Estimated by a model fitted to DFT

formula & theory & work of separation [J/m²] \\
\hline
R-3m CaGa2As2(10-14) on Immm RbO(011) & ML-estimated r²SCAN+rVV10 & 0.38 \\
cubic Cu(111) grown on cubic HfC(100) & ML-estimated r²SCAN+rVV10 & 2.39 \\